amorphous Si0.78Mg0.22OxNy (N/(N+O) = 0.32) by ML-r2SCAN with HSE06's shift (remark: a learned potential made the glass; this method failed a lab check) => estimated Eg (Tauc) 5.45 eV